A fitted model's guesses.

## Ga5Si6Sb19Se70 glass
ML-r2SCAN+D3 results
remark: a learned potential made the glass
estimated bandgap without tail states: 1.3 eV

## Si0.78Al0.16Sc0.06O1.646N0.163 glass
ML-r2SCAN results
remark: a learned potential made the glass
estimated E_gap (incl. tail states): 3.9 eV

## Si0.67La0.27Ta0.06O1.048N0.564 glass
ML-HSE06 results
remark: a learned potential made the glass
estimated E_gap (incl. tail states): 4.1 eV

## 76.5SiO2·17.3Sc2O3·6.2Ta2O5 glass
ML-r2SCAN results
remark: a learned potential made the glass
estimated E_gap (incl. tail states): 4.2 eV